# A fitted model's guesses for known or invented materials

Ta2AgC (space group No. 63) was studied in ML-DFT-r2SCAN, where its reflectivity for light of wavelength 633 nm equals 55 %.
CoSiLa4 (space group No. 42) was studied in ML-r2SCAN+rVV10, where its total DOS at the Fermi energy calculated with SOC equals 0.8 per eV per atom.
ZrOSe (space group No. 198) was studied in ML-DFT-r2SCAN, where its largest longitudinal open-circuit electric field per unit uniaxial stress equals 23 mV m/N.
A Sr-site vacancy (V_Sr) in Sr2ZnMo9O30 (space group No. 5) (in the growth that favours it most) was studied in ML-r2SCAN with HSE06 band edges (remark: further charges may be stable), where its formation energy at the VBM for charge state +2 equals 1.5 eV.
Within ML-r2SCAN+rVV10, In4TeS5 (space group No. 59) is found to have a rate of change of the band gap with pressure of 44 meV/GPa.
Mn2ScO6 (space group No. 162) was studied in ML-DFT-r2SCAN, where its reflectivity for light of wavelength 550 nm equals 20 %.
Within ML-r2SCAN+rVV10 and r2SCAN, Rb4PbCl6 (space group No. 167) is found to have an integrated intensity of the strongest infrared absorption band of 374 km/mol.
LaMg2Ge (space group Cmcm) was studied in ML-DFT-r2SCAN, where its imaginary part of the interband dielectric function at 5 eV equals 6.6.
Within ML-DFT-r2SCAN, Zn2Mn2Ga (space group No. 71) is found to have an absorption cross section per unit volume of a small sphere in water from 700 to 1350 nm of 5.0 μm²/μm³.
Sc2Al2AsSe8 (space group No. 202) was studied in ML-r2SCAN+rVV10, where its minimum lattice thermal conductivity equals 0.54 W/(m K).
Hf3Au3GaSb2 (space group No. 189) was studied in ML-DFT-r2SCAN, where its position of the reflectivity dip equals 554 nm.
Within ML-r2SCAN+rVV10, Zr2Al (space group No. 194) is found to have an absorption cross section per unit volume of a small sphere in water from 400 to 700 nm of 12 μm²/μm³.
Within ML-DFT-r2SCAN, Mg3CoAl3Ge2 (space group No. 189) is found to have a total DOS at the Fermi energy calculated with SOC of 0.26 per eV per atom.
MgTa2N4 (space group No. 122) was studied in ML-DFT-r2SCAN, where its elastic stiffness constant C66 equals 93 GPa.
V5Ru6Ir (space group No. 71) was studied in ML-DFT-r2SCAN, where its Fermi-level density of states equals 0.7 per eV per atom.
Fr2RbIn3F12 (space group R-3m) was studied in ML-DFT-r2SCAN, where its VB1–VB2 splitting equals 0.00 eV.